Estimates for ideal, clean interfaces

Q: What does estimated r2SCAN+rVV10 give for lanthanum oxyselenide (0001) covered by rubidium sulfide (111)?
A: The work of separation is 0.2 J/m².

Task: estimate the estimated r2SCAN+rVV10 result for P4/nmm TaMoN(001) on I4/m Ba2CaWO6(110) (remark: this method failed a lab check: work of separation).
Answer: work of separation 2 J/m²

Q: What does estimated r2SCAN+rVV10 give for P63/mmc WSe2(0001) on I41/amd Mg2NF(001)?
A: The work of separation is 0.5 J/m².

Q: What does estimated r2SCAN+rVV10 give for niobium arsenide (001) covered by palladium(100)?
A: The work of separation is 4.8 J/m².

Q: What does estimated r2SCAN+rVV10 give for V3S(100) covered by hafnium carbide (100)?
A: The work of separation is 3.3 J/m².

Q: What does estimated r2SCAN+rVV10 give for rubidium sulfide (111) covered by tantalum(110) (remark: this method failed a lab check: work of separation)?
A: The work of separation is 0.3 J/m².

Q: What does estimated r2SCAN+rVV10 give for AgLaOS(001) covered by zirconium monogermanide (010) (remark: this method failed a lab check: work of separation)?
A: The work of separation is 1.9 J/m².

Task: estimate the estimated r2SCAN+rVV10 result for P63/mmc Ti2InN(0001) on P4/mmm CoPt(001).
Answer: work of separation 5.8 J/m²